According to ML-r2SCAN+rVV10, non-crystalline In–Al–Sn–O (23.6 at.% In, 12.6 at.% Al, 3.1 at.% Sn and 60.6 at.% O) (remark: a learned potential made the glass) has a density (d) of 5.84 g/cc.